Rough figures, taken from calculations and perturbed at random.

Note that the approximate r²SCAN (Ansatz, on a learned potential's structure, mesh ang: 32) segregation energy per defect for a Σ27(552) grain boundary in W, second form, with F for its roomy atom is about -0.97 eV.
Property: vacancy formation energy; system: vacancy-mediated Zr diffusion on the Pt sublattice in fcc platinum; approximate r2SCAN value: about 0.58 eV.
According to approximate HSE06, the transition level above valence band (+2/+1) for an oxygen divacancy (V(O)–V(O)) in monoclinic zirconia (P2_1/c) equals about 4.03 eV.
The table lists the approximate r²SCAN (Ansatz, unrelaxed, cells: 2) shift of the electron barrier for wide model 1 of the a-Ti0.50Si0.50/Si interface with P_Si in plane 5 (site 8, 4 Si in the first shell) as -0.41 eV.
The entry for a complex of an O-site vacancy and substitutional Zn on the Al site (V(O)–Zn(Al)) in alpha-alumina (R-3c) records the approximate r2SCAN lowest energy found relative to the nearest pair (charge +1, 3.86 Å apart) as 0.69 eV.
The free energy of segregation to grain boundaries that approximate r2SCAN assigns to Ta in Pd at 600 K is 0.04 eV.
For tetragonal CaHCl (001)/orthorhombic InSbS3 (001), the valence offset (film less substrate) at the approximate r²SCAN+rVV10 with HSE06 band edges level of theory is -0.1 eV.
Evaluating the shift of the electron barrier for Ga for Si in plane 3 (site 1, with 4 Si as neighbours) at a contact of amorphous Ti0.50Si0.50 on Si, sample 1 with approximate r²SCAN (VASP, relaxed) gives 0.03 eV.
Based on approximate HSE06, the binding energy (positive if they attract) (Fermi level at mid-gap) for P on Ge's site next to interstitial H in zinc-blende SiGe (F-43m, an ordered alloy) is estimated at 0.73 eV.
The approximate r²SCAN (Ansatz, unrelaxed, cells: 4) number for the segregation energy from the bulk of sample 3 of the contact of amorphous Ti0.33Si0.67 on silicon with Si replaced by P at plane 1, site 1 (4 Si neighbours) is -0.5 eV.
As for a Σ5(210) grain boundary in Cu with S in hole 1 and S for its roomy atom, the segregation energy per defect with approximate r²SCAN (VASP, on a learned potential's structure, cutoff ev: 450, mesh ang: 32) comes out at about -1.38 eV.
In the approximate HSE06 description of a complex of a Si-on-C antisite and substitutional Cl on the C site (Si(C)–Cl(C)) in 4H-silicon carbide, the binding energy (positive if they attract) (Cl_C(+1) + Si_C(0) → Cl_C–Si_C(+1)) is 0.0 eV.
Entry for a Si1−xGex (x = 0.75)/Si1−xGex (x = 0.46875) heterostructure (substrate: Si0.25Ge0.75(110)): approximate HSE06+SOC hole barrier from the first layer into the second = 0.07 eV.
The work of separation for C2/m Ni3Sn4(001) on Pm-3m SrZrO3(100) (remark: this method failed a lab check: work of separation), according to approximate r²SCAN+rVV10, is about 1.06 J/m².
Applied to a complex of substitutional Ti on the Si site and substitutional Mg on the Si site (Ti(Si)–Mg(Si)) in 4H-silicon carbide, approximate HSE06 gives the binding energy (positive if they attract) (between neutral defects) as 0.01 eV.
For O migration by the vacancy mechanism in SiC (P63mc, 4H, on C's site, paired with a vacancy of C, charge 0), the top of the highest hop in which the guest moves expected from approximate HSE06 is about 2.58 eV.
With exchange and correlation described by approximate HSE06, the partition energy (inside Al0.25Ga0.75As less inside GaAs) for the Mg-for-Al or Mg-for-Ga substitution at the heterointerface of Al0.25Ga0.75As on (001)-oriented GaAs (1.56×10¹⁴ per cm²) is 0.23 eV.
The approximate r2SCAN functional places the lowest energy found relative to the nearest pair (charge -3, 4.76 Å apart) for a complex of substitutional Zn on the Sn site and substitutional In on the Sn site (Zn(Sn)–In(Sn)) in cassiterite (tin dioxide) at about -0.35 eV.
